# Values estimated by a neural network (not simulated directly)

Compound & Space group & Theory & Intraband plasma frequency [eV] \\
\hline
B2 SbSc & - & ML-r²SCAN+rVV10 & 4.40 \\
rhombohedral Ge3Li8Mg2 & R-3c & ML-DFT-r2SCAN & 1.26 \\
monoclinic Ge4V3Zr2 & P21/c & ML-DFT-r2SCAN & 2.32 \\
monoclinic AgCu2Ga2Mg2 & C2/m & ML-DFT-r2SCAN & 6.61 \\
orthorhombic CuRh2Ti3 & Cmmm & ML-DFT-r2SCAN & 3.85 \\
hexagonal In2MnZr6 & P-62m & ML-DFT-r2SCAN & 2.52 \\
orthorhombic GaScSn2 & Cmcm & ML-DFT-r2SCAN & 4.76 \\
triclinic SbZn & P-1 & ML-DFT-r2SCAN & 1.28 \\
Sr2Sb4Te3Rh3 & P4/nmm & ML-DFT-r2SCAN & 3.30 \\
tetragonal Ga2NiPd4Zn & P4/mmm & ML-DFT-r2SCAN & 4.90 \\
monoclinic MnPd2Sc8 & C2/m & ML-DFT-r2SCAN & 1.53 \\
triclinic Ni6Pt2Sb & P-1 & ML-DFT-r2SCAN & 3.81 \\
rhombohedral Hg4Mn3Te8 & R3 & ML-r²SCAN+rVV10 & 1.76 \\
Ca5Mg5ZnIn2Ni6 & Cmm2 & ML-DFT-r2SCAN & 3.36 \\
tetragonal AsPd2SbSi2Zr2 & P4mm & ML-DFT-r2SCAN & 3.81 \\
orthorhombic Hg2SiTi & Cmcm & ML-DFT-r2SCAN & 3.52 \\